Estimated by a model fitted to DFT

According to ML-predicted r2SCAN+rVV10, the Ta5N6(10-10) (P63/mcm)/NaI(100) (Fm-3m) interface (remark: this method failed a lab check: work of separation) has a work of separation of 0.84 J/m². At the ML-predicted r2SCAN+rVV10 level, the CuAu(101) (P4/mmm)/FeAl3Si2(100) (Pbcn) interface shows a work of separation of 2.74 J/m². At the ML-predicted r2SCAN+rVV10 level, the Pt(100) (Fm-3m)/YZn(100) (Pm-3m) interface shows a work of separation of 5.24 J/m². At the ML-predicted r2SCAN+rVV10 level, the TiIr3(111) (Pm-3m)/Bi(0001) (R-3m) interface shows a work of separation of 1.64 J/m². At the ML-predicted r2SCAN+rVV10 level, P63/mmc Re(10-10) on Pmmn Cu3Sn(001) shows a work of separation of 3.76 J/m². At the ML-predicted r2SCAN+rVV10 level, P63/mmc PtSb(10-10) on R-3m Pt2Te3(0001) shows a work of separation of 0.45 J/m². At the ML-predicted r2SCAN+rVV10 level, the As2Te3(001) (C2/m)/LaSeF(0001) (P63/mmc) interface shows a work of separation of 0.52 J/m². According to ML-predicted r2SCAN+rVV10, the HfMo2(100) (Fd-3m)/LaBO3(100) (Pnma) interface (remark: this method failed a lab check: work of separation) has a work of separation of 1.73 J/m². According to ML-predicted r2SCAN+rVV10, I4/mmm Ba2ZnN2(110) on P-3m1 Mg3Nb6O11(01-12) has a work of separation of 2.03 J/m². According to ML-predicted r2SCAN+rVV10, the Cd(0001) (P63/mmc)/GdTaO4(001) (P2/c) interface (remark: this method failed a lab check: work of separation) has a work of separation of 0.47 J/m². According to ML-predicted r2SCAN+rVV10, P21/m HfSe3(001) on I4/mcm Ba3SiO5(110) has a work of separation of 0.44 J/m². According to ML-predicted r2SCAN+rVV10, the Sc2O2S(0001) (P63/mmc)/BaI2(001) (Pnma) interface has a work of separation of 0.28 J/m².